# Surrogate-model predictions for known or invented materials (not calculations)

monoclinic NaRbO (C2/m, #12) by ML-HSE → predicted least direct gap with spin-orbit coupling 3.35 eV
orthorhombic VLi2RbS4 (Ama2, #40) by ML-r2SCAN+rVV10 → predicted least direct gap with spin-orbit coupling 1.80 eV
orthorhombic GaAg2Rb3S4 (Pna21, #33) by ML-r2SCAN+rVV10 → predicted least direct gap with spin-orbit coupling 2.30 eV
Fr4Li2ZrTl4Br4Cl14 (Pmma) by ML-r2SCAN+rVV10 → predicted least direct gap with spin-orbit coupling 1.73 eV
tetragonal NbNdNaKO5 (P4/nmm, #129) by ML-GW (G₀W₀@r2SCAN) (remark: 4f levels left out) → predicted least direct gap with spin-orbit coupling 5.83 eV
orthorhombic PrV2O9I (Pbcm, #57) by ML-HSE (remark: 4f levels left out) → predicted least direct gap with spin-orbit coupling 3.98 eV
triclinic RbSbSeS (P-1, #2) by ML-HSE → predicted least direct gap with spin-orbit coupling 2.23 eV
trigonal Si2PtO6 (P-31m, #162) by ML-HSE → predicted least direct gap with spin-orbit coupling 3.62 eV
tetragonal InAgSiSe4 (I-4, #82) by ML-GW (G₀W₀@r2SCAN) → predicted least direct gap with spin-orbit coupling 2.56 eV
monoclinic Sc2NdNa3Te6 (C2/m, #12) by ML-HSE (remark: 4f levels left out) → predicted least direct gap with spin-orbit coupling 1.93 eV
monoclinic Sn4AgBr8 (C2/m, #12) by ML-r2SCAN+rVV10 → predicted least direct gap with spin-orbit coupling 1.49 eV
trigonal Au3RbTe2 (P-3m1, #164) by ML-HSE → predicted least direct gap with spin-orbit coupling 1.69 eV
Pb3S2Cl2 (Pm) by ML-r2SCAN+rVV10 → predicted least direct gap with spin-orbit coupling 1.49 eV
rhombohedral NbNa2I6 (R-3, #148) by ML-HSE → predicted least direct gap with spin-orbit coupling 1.23 eV
Cs3InI4 (Cmmm) by ML-HSE → predicted least direct gap with spin-orbit coupling 3.68 eV
CsKBa2I6 (P1) by ML-HSE → predicted least direct gap with spin-orbit coupling 4.54 eV